Approximate values: calculated results with some random noise added.

Based on approximate DFT-r2SCAN, the E_b (positive means attraction) for Sr_{La}⁻¹ + V_{La}⁻³ → (Sr_{La}-V_{La})⁻⁴ for a vacancy–Sr defect pair (VLa–SrLa) in A-type lanthanum oxide is estimated at -0.25 eV.
Modelling a Hf–C defect pair (HfGa–CO) in beta-gallium oxide (C2/m, No. 12) (remark: the host may rearrange around C_O–Hf_Ga(+3); the host may rearrange around C_O–Hf_Ga(+2)) with approximate DFT-HSE06, one finds that the triple donor level (+2/+3) below E_c is 2.45 eV.
Based on approximate DFT-HSE06, the metastable acceptor level (−1/0) below E_c for an Y–Ga defect pair (YZr–GaZr) in m-zirconia (remark: the host may rearrange around Ga_Zr–Y_Zr(0)) is estimated at 3.39 eV.
In the case of a vacancy–Sn defect pair (VGa–SnGa) in IGZO (InGaZnO₄) (P2/m, No. 10, an ordered alloy) (remark: the host may rearrange around Sn_Ga–v_Ga(+1); the host may rearrange around v_Ga(0); v_Ga can rearrange into a lower defect), the E_b (positive means attraction) for Sn_{Ga}⁺¹ + V_{Ga}⁰ → (Sn_{Ga}-V_{Ga})⁺¹ from approximate DFT-r2SCAN is about -0.31 eV.
What does approximate DFT-HSE06 give for the E_b (positive means attraction) for neutral pair from neutral constituents of a Mg–As defect pair (MgSi–AsSi) in 4H-silicon carbide? about 2.91 eV.
Our approximate DFT-HSE06 estimate of the energy at the In site in bulk InP relative to the main interface site for Ge in place of Ga or In at the interface of In0.5Ga0.5As on InP(001) (1.43×10¹⁴ per cm²) is about 0.2 eV.
The predicted migration energy barrier E_m parallel to the (0 0 1) plane for Taᵢ diffusion in wurtzite beryllium oxide (5+ charge state) (remark: r2SCAN's barrier changed by +0.32 eV from the smaller supercell to the larger, so it may not be converged in the cell's size; In r2SCAN another form that isn't compact lies up to 0.2 eV below the one that the barrier counts from), using approximate DFT-r2SCAN, is 2.2 eV.
